These notes report only estimates from a machine-learned model of what the named methods would give, not calculations or measurements. Some random noise has been added.

The interfacial work of separation obtained with estimated r2SCAN for Ta(110)/Sr-ended SrHfO₃(101) (orthorhombic perovskite type) with N at an areal density of 10.5 nm^-2 between film and substrate (remark: not checked against measurements) is about 1.24 J/m².
Based on estimated r2SCAN, the work of separation for Cu(111) deposited over Cl at 6.6 atoms per nm² on ZrO₂(101) (tetragonal zirconia structure) (remark: not checked against measurements) is estimated at 0.3 J/m².
Entry for Ni(111)/Hf-ended SrHfO₃(010) (orthorhombic perovskite type) with B at a dose of 3.0e14 cm^-2 between film and substrate (remark: not checked against measurements): estimated r2SCAN film-substrate work of separation (including relaxation, with the impurity remaining on the surface where it is more stable) = 1.8 J/m².
Within the estimated r²SCAN+rVV10 approximation, the relaxed separation work for an interface holding Zr at 4.4 atoms per nm² between Ta(110) and Sc₂O₃(110) (bixbyite type) (remark: this method failed a lab check: a work of adhesion's change between two substrates) takes the value 2.29 J/m².
Next is an interface holding 6.3e14 Si atoms per square centimetre between K(110) and Hf-ended HfB₂(0001) (aluminium diboride type) (remark: not checked against measurements), where estimated r2SCAN puts the work of separation (relaxed, with the impurity staying on whichever surface gives the lower energy) at 1.39 J/m².
Based on estimated r2SCAN, the work of separation for W(110) in contact with V-ended V₃Si(001) (A15 type) across an interface containing S at a coverage of 1/4 ML (remark: not checked against measurements) is estimated at 2.42 J/m².
For the interfacial work of separation (both surfaces relaxed, impurity retained by the one that binds it more strongly) of the In(101)/MgF₂(110) (rutile type) interface with P at an areal density of 5.1 nm^-2 (remark: this method failed a lab check: a work of adhesion's change between two substrates), estimated r²SCAN+rVV10 yields about 0.6 J/m².
For the Ni(001)/Y₂SiO₅(001) (X2 oxyorthosilicate type) interface after the addition of S at an areal density of 4.1 nm^-2 (remark: this method failed a lab check: a work of adhesion's change between two substrates), estimated r²SCAN+rVV10 gives the film-substrate work of separation (including relaxation, with the impurity remaining on the surface where it is more stable) as about 0.8 J/m².
Modelling an interface holding 0.67 ML of F between Pd(111) and MgAl₂O₄(001) (spinel type) (remark: this method failed a lab check: a work of adhesion's change between two substrates) with estimated r²SCAN+rVV10, one finds that the relaxed work of separation (impurity left on the energetically preferred surface) is 1.3 J/m².
The estimated r2SCAN number for the work of separation after relaxation of the NiAl(110)-on-ZrC(001) (rock salt type) interface carrying B at 12.1 atoms per nm² (remark: not checked against measurements) is about 2.5 J/m².
In this work, the separation energy per unit area (after relaxation, impurity kept on the side that minimizes the energy) for Al(001)/TiO₂(110) (rutile structure) with C at 0.92 monolayer coverage between film and substrate (remark: not checked against measurements) at the estimated r2SCAN level is 1.0 J/m².
Within the estimated r²SCAN+rVV10 approximation, the work of separation after relaxation for a film of Sn(100) on NbN(001) (rock salt type) with 1.20 ML of N at the interface (remark: this method has passed no lab check, and failed one on pairs that react) takes the value about 0.41 J/m².
The relaxed separation work for Ta(110) deposited over a sheet density of 4.0e14 B atoms per cm² on TiO2-ended SrTiO₃(001) (cubic perovskite type) (remark: this method failed a lab check: a work of adhesion's change between two substrates), according to estimated r²SCAN+rVV10, is 2.52 J/m².
The entry for the Ir(111)/Pt-ended PtCoO₂(0001) (delafossite type) junction incorporating 6.3 Cl atoms per square nanometre (remark: not checked against measurements) records the estimated r2SCAN relaxed work of separation (impurity left on the energetically preferred surface) as about 0.2 J/m².
We consider the Mo(110)/CaO(110) (rock salt type) interface after the addition of Cl at a coverage of 1/4 ML (remark: not checked against measurements), for which the estimated r2SCAN separation energy per unit area (after relaxation, impurity kept on the side that minimizes the energy) is 0.53 J/m².
In estimated r2SCAN, the relaxed interfacial work of separation associated with the interface between Cu(001) and B-ended TaB₂(0001) (aluminium diboride type) containing F at a dose of 5.3e14 cm^-2 (remark: not checked against measurements) is 1.1 J/m².
With estimated r²SCAN+rVV10, the relaxed separation work for Au(001) bonded to TaC(001) (rock salt type) with 1.3e15 atoms/cm² of H in between (remark: this method has passed no lab check, and failed one on pairs that react) is 1.52 J/m².
For the interfacial work of separation (both surfaces relaxed, impurity retained by the one that binds it more strongly) for SiO₂(0001) (quartz structure) coated with TiN(001), with P impurities at 1.3e15 cm⁻² at the boundary (remark: this method failed a lab check: a work of adhesion's change between two substrates), the estimated r²SCAN+rVV10 value is about 0.3 J/m².
